| Compound | Space group | Theory | Remark | Estimated band gap [eV] |
|---|---|---|---|---|
| KInZrSe3 | P-1 | ML-DD-RSH-CAM with spin-orbit coupling | - | 1.16 |
| La2AsO2 | P-3m1 | ML-hybrid DFT (HSE06) | - | 0.00 |
| Ca2YGeAs | P4/mmm | ML-hybrid DFT (HSE06) | - | 0.00 |
| C16H17ClO4 | P-1 | ML-hybrid DFT (HSE06) | - | 4.02 |
| KTcO2F4 | P-42_1m | ML-hybrid DFT (HSE06) | - | 4.37 |
| BaLaScTiO6 | C2/c | ML-hybrid DFT (HSE06) | - | 4.27 |
| Ba6SrSnTe8 | P2_1/c | ML-G0W0 with spin-orbit coupling | - | 2.54 |
| K5P3O10 | C2/c | ML-hybrid DFT (HSE06) | - | 6.39 |
| BaYO(BO3) | P3121 | ML-hybrid DFT (HSE06) | - | 5.62 |
| La11SmGa20O48 | F222 | ML-hybrid DFT (HSE06) | 4f levels left out | 4.88 |
| Mn10H11F4N3O6 | C2 | ML-hybrid DFT (HSE06) | - | 2.38 |
| Ca4TmGa2S9 | C2/m | ML-hybrid DFT (HSE06) | 4f levels left out | 0.40 |
| Mg31BeS32 | P-43m | ML-HSEsol | - | 4.37 |
| SrCaMn2Bi2H2 | P4mm | ML-hybrid DFT (HSE06) | - | 0.91 |
| Sr2EuSbO6 | P2_1/c | ML-hybrid DFT (HSE06) | - | 3.66 |
| Ba6Sr6Bi3As3S2 | I4mm | ML-hybrid DFT (HSE06) | - | 0.47 |
| ZrPd4Co4 | I4/mmm | ML-hybrid DFT (HSE06) | - | 0.00 |
| Cu2S3 | P4/ncc | ML-HSE06+D3 | - | 0.30 |
| Gd3AlGa3RhO12 | P2 | ML-G0W0 with spin-orbit coupling | - | 4.01 |
| LaNiB3O7 | Cmme | ML-hybrid DFT (HSE06) | - | 5.07 |
| HfZrMn2Te8 | P-6m2 | ML-hybrid DFT (HSE06) | - | 0.00 |
| K2Pt4MnO4(ClO4)(OH)8 | P-1 | ML-GW (G0W0@HSE06) | - | 3.38 |
| Cs3InNb4W4O24 | P1 | ML-hybrid DFT (HSE06) | - | 3.08 |
| Sr12YCu12Sc11Se36 | C2/m | ML-hybrid DFT (HSE06) | - | 1.46 |